Estimates for ideal, clean interfaces

When a P4/mbm rubidium tetrafluoroaluminate (100)/Pnma copper antimony disulfide (001) stack is calculated with surrogate r2SCAN+rVV10, the W<sub>sep</sub> is 0.31 J m⁻².